Surrogate-model predictions

crystal; symmetry; system; method; remark; result
cubic Sc2O3; Ia-3; Re on Sc's site next to interstitial Cu; surrogate HSE06; -; binding energy (isolated defects minus complex) for Re(Sc)⁰ + Cuᵢ⁻¹ → (Re(Sc)–Cuᵢ)⁻¹ 1.34 eV
Ga1 N1; -; (F(N)–As(N)) defect complex; estimated HSE06; -; binding energy (isolated defects minus complex) for Fermi level at the conduction band minimum 0.84 eV
bixbyite Y₂O₃; -; (Cl(O)–As(Y)) defect complex; ML-predicted HSE06; shallow levels aren't counted; (-3/-1) CTL above the VBM 4.9 eV
beta-Ga2O3; C2/m; Ag on Ga's site next to Zn on Ga's site; ML-estimated HSE06; shallow levels aren't counted; (0/+1) CTL above the VBM 0.74 eV
zinc-blende SiGe; F-43m; Nb on Ge's site next to a vacancy of Si, an ordered alloy; ML-estimated HSE06; shallow levels aren't counted; acceptor ionization energy (-1/0) 0.38 eV
rutile TiO2; P42/mnm; N on O's site next to interstitial vanadium (V, which isn't a vacancy); ML-predicted HSE06; shallow levels aren't counted; acceptor ionization energy (-1/0) 3.14 eV
Si; -; (Oᵢ–Mnᵢ) defect complex; ML-estimated HSE06; -; binding energy (isolated defects minus complex) for Mnᵢ⁺¹ + Oᵢ⁰ → (Mnᵢ–Oᵢ)⁺¹ 0.83 eV
2H-WSe₂; -; (Re(W)–Li(W)) defect complex; ML-predicted HSE06; shallow levels aren't counted; (-2/-1) CTL above the VBM 0.73 eV
cubic diamond (C); -; (Nᵢ–Ga(C)) defect complex; ML-estimated HSE06; -; binding energy (isolated defects minus complex) for Fermi level at the conduction band minimum -0.57 eV
monoclinic HfO₂; -; (Liᵢ–Fe(Hf)) defect complex; ML-estimated HSE06; -; binding energy (isolated defects minus complex) for Fermi level at the host's own trapped hole's level 0.02 eV
4H-SiC; -; (v(Si)–In(C)) defect complex; ML-estimated HSE06; -; binding energy (isolated defects minus complex) for In(C)⁻¹ + v(Si)⁻¹ → (In(C)–v(Si))⁻² 3.68 eV
β-Si₃N₄; -; (Se(N)–C(N)) defect complex; ML-predicted HSE06; shallow levels aren't counted; (+1/+2) CTL above the VBM 0.72 eV
zinc-blende GaAs; F-43m; Ta on Ga's site next to interstitial Be; estimated HSE06; shallow levels aren't counted; (+2/+3) CTL above the VBM 0.01 eV
Ga1 P1; -; (v(Ga)–Na(Ga)) defect complex; estimated HSE06; shallow levels aren't counted; (-2/-1) CTL above the VBM 1 eV
rutile SnO₂; #136; (Nᵢ–Be(Sn)) defect complex; estimated HSE06; -; binding energy (isolated defects minus complex) for Fermi level at the valence band maximum 2.08 eV
monoclinic ordered Hf₀.₅Zr₀.₅O₂; #7; (Kᵢ–Ga(Hf)) defect complex, ordered alloy; ML-HSE06; shallow levels aren't counted; (0/+1) CTL above the VBM 0.62 eV